Estimates for ideal, clean interfaces

Task: estimate the ML-r2SCAN+rVV10 result for Bi<sub>2</sub>Ir<sub>2</sub>O<sub>7</sub>(100)/NbC(100).
Answer: work of interfacial separation 1.82 J/m²

Q: What does ML-r2SCAN+rVV10 give for TaAs(103)/CuGaSe<sub>2</sub>(110) (remark: this method failed a lab check: work of separation)?
A: The work of interfacial separation is 0.6 J/m².

Task: estimate the ML-r2SCAN+rVV10 result for TiSi<sub>2</sub>(001) (Fddd)/Ta<sub>4</sub>N<sub>5</sub>(100).
Answer: work of interfacial separation 2.73 J/m²

Q: What does ML-r2SCAN+rVV10 give for Ta<sub>3</sub>AlC<sub>2</sub>(0001)/CaTiO<sub>3</sub>(100) (remark: this method failed a lab check: work of separation)?
A: The work of interfacial separation is 2.58 J/m².

Task: estimate the ML-r2SCAN+rVV10 result for P63/mmc Hf(10-11) on I4/mmm WSi2(001).
Answer: work of interfacial separation 4.37 J/m²

Task: estimate the ML-r2SCAN+rVV10 result for P-3m1 MgAl2C2(10-11) on I-42d CuAlS2(101).
Answer: work of interfacial separation 0.97 J/m²

Q: What does ML-r2SCAN+rVV10 give for TiN(001) on Pd2Si(0001) (Fe2P structure) (remark: this method has passed no lab check, and failed one on pairs that react)?
A: The work of separation (WoS) is 1.98 J/m².

Q: What does ML-r2SCAN+rVV10 give for Hf<sub>5</sub>Si<sub>3</sub>(10-10)/Cd(0001)?
A: The work of interfacial separation is 2.63 J/m².

Task: estimate the ML-r2SCAN+rVV10 result for P6/mmm ScB2(10-11) on Ibam Ba2ZnAs2(010) (remark: this method failed a lab check: work of separation).
Answer: work of interfacial separation 0.87 J/m²

Task: estimate the ML-r2SCAN+rVV10 result for Zr(0001) on PbWO4(101) (scheelite structure) (remark: this method failed a lab check: a work of adhesion's change between two substrates).
Answer: work of separation (WoS) 1.96 J/m²

Q: What does ML-r2SCAN+rVV10 give for a film of AgMg(110) on CaMoO<sub>4</sub>(001) (scheelite structure) (remark: this method failed a lab check: a work of adhesion's change between two substrates)?
A: The work of separation (WoS) is 0.69 J/m².

Task: estimate the ML-r2SCAN+rVV10 result for MoP(0001)/MgTiO<sub>3</sub>(01-12) (remark: this method failed a lab check: work of separation).
Answer: work of interfacial separation 2.3 J/m²

Task: estimate the ML-r2SCAN+rVV10 result for Fe<sub>2</sub>B(101)/NiSi(001).
Answer: work of interfacial separation 4.05 J/m²

Q: What does ML-r2SCAN+rVV10 give for cubic TaN(100)/Sn(101)?
A: The work of interfacial separation is 1.43 J/m².

Task: estimate the ML-r2SCAN+rVV10 result for Ho(10-10)/VB(010).
Answer: work of interfacial separation 3.9 J/m²

Q: What does ML-r2SCAN+rVV10 give for Os(0001) on HfSi(111) (FeB structure) (remark: this method has passed no lab check, and failed one on pairs that react)?
A: The work of separation (WoS) is 4.16 J/m².

Task: estimate the ML-r2SCAN+rVV10 result for a film of Pd(001) on VSi<sub>2</sub>(0001) (C40 structure) (remark: this method has passed no lab check, and failed one on pairs that react).
Answer: work of separation (WoS) 4.54 J/m²

Task: estimate the ML-r2SCAN+rVV10 result for Ca(001) on Si-ended Mo3Si(110) (A15 structure) (remark: this method has passed no lab check, and failed one on pairs that react).
Answer: work of separation (WoS) 2.18 J/m²

Q: What does ML-r2SCAN+rVV10 give for Ta(100)/NbC(100)?
A: The work of interfacial separation is 5.32 J/m².

Task: estimate the ML-r2SCAN+rVV10 result for A15 W(100)/TiC(100).
Answer: work of interfacial separation 4.2 J/m²

Q: What does ML-r2SCAN+rVV10 give for TiSi<sub>2</sub>(010) (Cmcm)/Zr<sub>2</sub>Se(110)?
A: The work of interfacial separation is 3.7 J/m².

Task: estimate the ML-r2SCAN+rVV10 result for Mg(10-10)/PdCoO<sub>2</sub>(01-15).
Answer: work of interfacial separation 3.04 J/m²

Task: estimate the ML-r2SCAN+rVV10 result for Ti<sub>2</sub>O(10-10)/PtCoO<sub>2</sub>(01-12).
Answer: work of interfacial separation 4.68 J/m²

Q: What does ML-r2SCAN+rVV10 give for Ir(111) on VSi-ended V3Si(001) (A15 structure) (remark: this method has passed no lab check, and failed one on pairs that react)?
A: The work of separation (WoS) is 5.84 J/m².

Q: What does ML-r2SCAN+rVV10 give for trigonal SiO<sub>2</sub>(10-10)/Sr<sub>2</sub>Ge(100)?
A: The work of interfacial separation is 2.44 J/m².

Task: estimate the ML-r2SCAN+rVV10 result for Nb(110)/NdCd(110).
Answer: work of interfacial separation 2.72 J/m²

Task: estimate the ML-r2SCAN+rVV10 result for Pt(111)/NbB<sub>2</sub>(10-11).
Answer: work of interfacial separation 4.03 J/m²

Q: What does ML-r2SCAN+rVV10 give for I41/amd Mo2N(001) on F-43m ZrCoBi(100) (remark: this method failed a lab check: work of separation)?
A: The work of interfacial separation is 3.05 J/m².

Q: What does ML-r2SCAN+rVV10 give for RuAl(111)/Ti<sub>3</sub>Al(0001)?
A: The work of interfacial separation is 5.22 J/m².

Q: What does ML-r2SCAN+rVV10 give for a film of Pt(111) on WSi<sub>2</sub>(101) (molybdenum disilicide structure) (remark: this method has passed no lab check, and failed one on pairs that react)?
A: The work of separation (WoS) is 4.47 J/m².

Task: estimate the ML-r2SCAN+rVV10 result for Ta<sub>4</sub>AlC<sub>3</sub>(0001)/MoSi<sub>2</sub>(110).
Answer: work of interfacial separation 4.92 J/m²

Q: What does ML-r2SCAN+rVV10 give for tetragonal MoO<sub>2</sub>(100)/TiAlN<sub>2</sub>(001) [rock salt (100)]?
A: The work of interfacial separation is 2.22 J/m².